Surrogate-model predictions

4H-silicon carbide, titanium–germanium complex (Ti$_{\mathrm{C}}$–Ge$_{\mathrm{C}}$) | ML-predicted HSE06 hybrid DFT (remark: shallow levels aren't counted) | E(2+/1+) - E$_{VBM}$: 0.64 eV
beryllium oxide (BeO) (space group P6$_3$mc, No. 186), interstitial phosphorus diffusion, wurtzite, singly negative | surrogate r2SCAN meta-GGA | migration barrier: 1.5 eV
rutile (titanium dioxide), tin–aluminum complex (Sn$_{\mathrm{Ti}}$–Al$_{\mathrm{Ti}}$) | surrogate HSE06 hybrid DFT | complex binding energy for E$_F$ at midgap (energy released on pairing): -0.05 eV
ordered Hf$_{0.5}$Zr$_{0.5}$O$_2$ (space group Pc, No. 7), fluorine–calcium complex (F$_{\mathrm{O}}$–Ca$_{\mathrm{Zr}}$), atomically ordered alloy | ML-HSE06 hybrid DFT | complex binding energy for (Ca$_{\mathrm{Zr}}$–F$_{\mathrm{O}}$)$^{1-}$ formed from Ca$_{\mathrm{Zr}}^{2-}$ + F$_{\mathrm{O}}^{1+}$ (energy released on pairing): 0.75 eV
CuAu-I ordered In$_{0.5}$Ga$_{0.5}$As, nickel–iron complex (Ni$_{\mathrm{i}}$–Fe$_{\mathrm{In}}$), atomically ordered alloy | ML-predicted HSE06 hybrid DFT | complex binding energy for neutral defects (energy released on pairing): 0.42 eV
zinc telluride (ZnTe) (space group F$\bar{4}$3m, No. 216), interstitial indium diffusion, zinc-blende, triply positive | ML-r2SCAN meta-GGA | migration barrier: 1.18 eV
Rh (space group Fm-3m), Au migration by the vacancy mechanism, fcc, on Rh's site, paired with a vacancy of Rh | ML-r2SCAN meta-GGA | migration barrier: 1.85 eV
Ge (space group Fd-3m), P migration by the vacancy mechanism, diamond-cubic, on Ge's site, paired with a vacancy of Ge, charge +1 | surrogate r2SCAN meta-GGA | migration barrier: 1.5 eV
cubic scandium oxide (space group Ia$\bar{3}$, No. 206), sulfur–fluorine complex (S$_{\mathrm{O}}$–F$_{\mathrm{O}}$) | surrogate HSE06 hybrid DFT | complex binding energy for (F$_{\mathrm{O}}$–S$_{\mathrm{O}}$)$^{1+}$ formed from F$_{\mathrm{O}}^{1+}$ + S$_{\mathrm{O}}^{0}$ (energy released on pairing): 0.24 eV
monoclinic hafnium oxide, nitrogen–fluorine complex (N$_{\mathrm{i}}$–F$_{\mathrm{i}}$) | surrogate HSE06 hybrid DFT | complex binding energy for (F$_{\mathrm{i}}$–N$_{\mathrm{i}}$)$^{4-}$ formed from F$_{\mathrm{i}}^{1-}$ + N$_{\mathrm{i}}^{3-}$ (energy released on pairing): -0.1 eV
wurtzite ZnO (space group P63mc), Cu on Zn's site next to Se on O's site | ML-HSE06 hybrid DFT (remark: shallow levels aren't counted) | E(1+/0) - E$_{VBM}$: 0.56 eV
cubic diamond (carbon), gallium–arsenic complex (Ga$_{\mathrm{C}}$–As$_{\mathrm{C}}$) | ML-HSE06 hybrid DFT | complex binding energy for (As$_{\mathrm{C}}$–Ga$_{\mathrm{C}}$)$^{1+}$ formed from As$_{\mathrm{C}}^{1+}$ + Ga$_{\mathrm{C}}^{0}$ (energy released on pairing): -0.23 eV
yttrium fluoride (YF$_3$) (space group Pnma, No. 62), interstitial platinum diffusion, orthorhombic, doubly positive | estimated HSE06 hybrid DFT | migration barrier: 2.03 eV
aluminum nitride (AlN) (space group P6$_3$mc, No. 186), interstitial iodine diffusion, wurtzite, singly negative | ML-r2SCAN meta-GGA | migration barrier: 1.29 eV
bixbyite indium oxide (space group Ia$\bar{3}$, No. 206), molybdenum–aluminum complex (Mo$_{\mathrm{In}}$–Al$_{\mathrm{In}}$) | ML-HSE06 hybrid DFT (remark: shallow levels aren't counted) | E$_{CBM}$ - E(3+/2+): 0.91 eV
α-gallium nitride, manganese–chlorine complex (Mn$_{\mathrm{Ga}}$–Cl$_{\mathrm{N}}$) | ML-HSE06 hybrid DFT | complex binding energy for (Cl$_{\mathrm{N}}$–Mn$_{\mathrm{Ga}}$)$^{2+}$ formed from Cl$_{\mathrm{N}}^{2+}$ + Mn$_{\mathrm{Ga}}^{0}$ (energy released on pairing): 0.59 eV